Machine-learning estimates, not calculations

1. film of TaRuSb(100) [F-43m] on CoO(100) [Fm-3m]: estimated r2SCAN+rVV10 work of separation per unit area 1.6 J/m^2
2. film of Ni3Ge(100) [Pm-3m] on BaGeF6(01-12) [R-3m]: estimated r2SCAN+rVV10 (remark: this method failed a lab check: work of separation) work of separation per unit area 0.7 J/m^2
3. Fm-3m Ag(100) on P4/mbm Hf3Si2(100): estimated r2SCAN+rVV10 work of separation per unit area 2.6 J/m^2
4. film of RbTbS2(10-14) [R-3m] on SnO2(100) [P42/mnm]: estimated r2SCAN+rVV10 work of separation per unit area 0.6 J/m^2
5. P6/mmm LaZn5(0001) on P6/mmm SrPd5(0001): estimated r2SCAN+rVV10 work of separation per unit area 4.2 J/m^2
6. Pbam Ru5Si3(110) on Pm-3m ScAl3(110): estimated r2SCAN+rVV10 work of separation per unit area 4.4 J/m^2
7. Fm-3m LaMg3(111) on P6/mmm TaB2(10-12): estimated r2SCAN+rVV10 work of separation per unit area 2.9 J/m^2
8. Cmcm LaRh(111) on Fm-3m PaAs(100): estimated r2SCAN+rVV10 work of separation per unit area 2.2 J/m^2
9. film of TaTe4(100) [P4/mcc] on BAsO4(100) [I-4]: estimated r2SCAN+rVV10 (remark: this method failed a lab check: work of separation) work of separation per unit area 0.2 J/m^2
10. film of In(101) [I4/mmm] on ZrGeO4(001) [I41/a]: estimated r2SCAN+rVV10 (remark: this method failed a lab check: work of separation) work of separation per unit area 0.5 J/m^2
11. film of NbIr3(100) [Pm-3m] on SrAgP(10-14) [P63/mmc]: estimated r2SCAN+rVV10 (remark: this method failed a lab check: work of separation) work of separation per unit area 2.8 J/m^2
12. film of MoN(10-10) [P63mc] on PrScO3(101) [Pnma]: estimated r2SCAN+rVV10 (remark: this method failed a lab check: work of separation) work of separation per unit area 2 J/m^2
13. Be(0001) on top of YTaO4(−111): estimated r2SCAN+rVV10 (remark: this method failed a lab check: a work of adhesion's change between two substrates) interface separation energy 0.9 J/m^2
14. film of Cu(100) [Fm-3m] on LaOCl(001) [P4/nmm]: estimated r2SCAN+rVV10 (remark: this method failed a lab check: work of separation) work of separation per unit area 0.5 J/m^2
15. I4/mcm Zr2Ni(110) on Fm-3m HfB12(111): estimated r2SCAN+rVV10 work of separation per unit area 6.9 J/m^2
16. film of TiSi2(010) [Fddd] on RuGa2(001) [Fddd]: estimated r2SCAN+rVV10 (remark: this method failed a lab check: work of separation) work of separation per unit area 3.2 J/m^2